Output of a DFT surrogate for possibly hypothetical materials:

[ML-r2SCANh] Ga8 Mg1 S8 Sb8 Zn7 (space group R3m, #160): static dielectric constant = 11.6
[ML-DFT-r2SCAN] Cs3 Na2 O25 Ta6 V3 (space group P21212, #18): static dielectric constant = 35.9
[ML-r2SCANh] Bi4 C3 O28 Si5 Y4 (space group P1, #1): static dielectric constant = 13.3
[ML-r2SCAN and r2SCAN+rVV10] Bi1 In3 S6 (space group P21/m, #11): static dielectric constant = 42.6
[ML-r2SCAN and r2SCAN+rVV10] Te2MoSe4S2 (space group P1): static dielectric constant = 13.9
[ML-r2SCAN and HSE06] CsCO2N4 (space group P-1): static dielectric constant = 4.72
[ML-DFT-r2SCAN] Cr1 H6 Mo2 N6 (space group P63/mcm, #193): static dielectric constant = 11.5
[ML-DFT-r2SCAN] Ni4 Sb4 Ti2 Zr1 (space group I-42m, #121): static dielectric constant = 24.3
[ML-r2SCAN and r2SCAN+rVV10] Ba3 Se4 (space group Fdd2, #43): static dielectric constant = 13.0
[ML-r2SCAN and r2SCAN+rVV10] As1 Cd1 Ga1 Se1 (space group R3m, #160): static dielectric constant = 12.4
[ML-DFT-r2SCAN] Al7 La1 N8 (space group P4/nmm, #129): static dielectric constant = 12.5
[ML-r2SCAN+U and HSE06] Ca2 Cr1 O6 V1 (space group R3, #146): static dielectric constant = 33.7
[ML-DFT-r2SCAN] niobium iron antimonide half-Heusler: static dielectric constant = 41.5
[ML-r2SCAN+U and HSE06] ZnMn2O4 (space group I41/amd): static dielectric constant = 11.1
[ML-DFT-r2SCAN] P2O5 (space group P-31m): static dielectric constant = 6.53
[ML-r2SCAN+U and HSE06] Li4MnTiO6 (space group C2): static dielectric constant = 20.8
[ML-r2SCANh] NaCdBS3 (space group C2): static dielectric constant = 8.5
[ML-DFT-r2SCAN] RaGeS3 (space group C2/c): static dielectric constant = 9.7
[ML-r2SCANh] KNaRe2O8 (space group I41/a): static dielectric constant = 5.89
[ML-r2SCAN+U and HSE06] Hf1 O9 Pb3 Ti2 (space group C2/c, #15): static dielectric constant = 84
[ML-DFT-r2SCAN] Ag3 P6 Sn5 (space group I-43m, #217): static dielectric constant = 20.9
[ML-DFT-r2SCAN] Br5 Dy3 Lu2 Mo5 O20 (space group C2/c, #15): static dielectric constant = 11.1
[ML-DFT-r2SCAN] lutetium orthoniobate (space group I41/a, #88): static dielectric constant = 21.2
[ML-r2SCAN+U and HSE06] cobalt(II) metavanadate (space group C2/c, #15): static dielectric constant = 8.6